These calculated values have been blurred a little, so none is exact

Within approximate HSE, the Mg_{Hf}–F_{O} complex in monoclinic HfO2 is found to have an Eb ((F_{O}–Mg_{Hf})′ formed from F_{O}^• + Mg_{Hf}′′, isolated defects minus complex) of 0.72 eV.

The N_{C}–Al_{Si} complex in β-SiC was studied in approximate HSE, where its Eb ((Al_{Si}–N_{C})^× formed from Al_{Si}′ + N_{C}^•, isolated defects minus complex) equals 1.07 eV.

Within approximate HSE, Fe on Ga's site next to Li on Ga's site in wurtzite GaN in P63mc is found to have an Eb ((Fe_{Ga}–Li_{Ga})′′ formed from Fe_{Ga}^× + Li_{Ga}′′, isolated defects minus complex) of -0.14 eV.

Hf on Zr's site next to a vacancy of Zr in monoclinic ZrO2 in P21/c was studied in approximate HSE (remark: the host may rearrange around Hf_Zr–v_Zr(-1); Hf_Zr–v_Zr can rearrange into a lower defect; the host may rearrange around v_Zr(-1); v_Zr can rearrange into a lower defect), where its Eb ((Hf_{Zr}–v_{Zr})′ formed from Hf_{Zr}^× + v_{Zr}′, isolated defects minus complex) equals -0.08 eV.